Neural-network predictions for possibly hypothetical materials.

- potassium technetium oxide KTcO$_4$ (I4$_1$/a): ML-r²SCAN electron Frohlich coupling 7.0
- Li$_8$Cd$_4$SnGe$_3$Te$_{16}$ (P2$_1$/c): ML-r²SCAN electron Frohlich coupling 0.85
- Ba2Ca2ZnSe5 (R-3m): ML-r2SCAN+rVV10 and r2SCAN electron Frohlich coupling 1.59
- AgGaTeS (I2$_1$2$_1$2$_1$): ML-r²SCAN electron Frohlich coupling 0.301
- Y2TiO5 (Pnma): ML-r²SCAN electron Frohlich coupling 4.7
- Al$_2$SiO$_4$(OH)$_2$ (C2/c): ML-r²SCAN electron Frohlich coupling 1.80
- GaAgGe$_{12}$Te$_4$S$_{10}$ (I2$_1$2$_1$2$_1$): ML-r²SCAN electron Frohlich coupling 0.66
- Zr2OS3 (P21/m): ML-r²SCAN electron Frohlich coupling 1.56
- strontium europium indium oxide SrEuInO$_4$ (P6$_3$mc): ML-r²SCAN electron Frohlich coupling 6.0
- TaNbO5 (Pnma): ML-r2SCAN+rVV10 and r2SCAN electron Frohlich coupling 2.34
- ordered AlSb$_{0.5}$As$_{0.5}$ (I$\bar{4}$2d): ML-r2SCAN+rVV10 and r2SCAN electron Frohlich coupling 0.164
- Cd2Si2AsP3 (C2): ML-r²SCAN electron Frohlich coupling 0.210
- NaLa(BH4)4 (C2221): ML-r²SCAN electron Frohlich coupling 12.9
- Ag$_2$MgPtSe$_2$S$_2$ (C2): ML-r2SCAN+rVV10 and r2SCAN electron Frohlich coupling 0.317
- Bi$_2$Te$_2$S (R$\bar{3}$m): ML-r2SCAN+rVV10 and r2SCAN electron Frohlich coupling 0.330
- sodium silver bismuth arsenide Na$_4$Ag$_2$BiAs (Amm2): ML-r2SCAN+rVV10 and r2SCAN electron Frohlich coupling 0.55
- strontium zirconium oxide Sr$_2$ZrO$_4$ (P2$_1$/c): ML-r²SCAN electron Frohlich coupling 2.67
- scandium magnesium platinum nitride Sc$_2$MgPtN$_4$ (Pmn2$_1$): ML-r²SCAN electron Frohlich coupling 0.95
- Sr2NiH6 (Fm-3m): ML-r²SCAN electron Frohlich coupling 1.44
- barium magnesium tantalum oxide Ba$_3$MgTa$_2$O$_9$ (P6$_3$/mmc): ML-r²SCAN electron Frohlich coupling 3.23
- BiCF$_7$ (P2$_1$): ML-r²SCAN electron Frohlich coupling 7.9
- strontium gallium oxide SrGa$_4$O$_7$ (Pmn2$_1$): ML-r²SCAN electron Frohlich coupling 2.88
- LaSiF$_7$ (P2$_1$): ML-r²SCAN electron Frohlich coupling 21.0
- yttrium cadmium selenide Y$_2$CdSe$_4$ (Fd$\bar{3}$m): ML-r²SCAN electron Frohlich coupling 0.84